Machine-learning estimates, not calculations

When a hydrogen–iron defect pair (H$_{i}$–Fe$_{i}$) in 2H-molybdenum disulfide is calculated with ML-DFT-HSE06, the E$_{bind}$ (Fermi energy at the valence band edge, > 0 is attractive) is -0.2 eV.

When cobalt hopping between interstitial positions in GeSi (space group F$\bar{4}$3m) (ordered zinc-blende, singly positive) is calculated with ML-predicted DFT-r2SCAN, the migration barrier is 0.56 eV.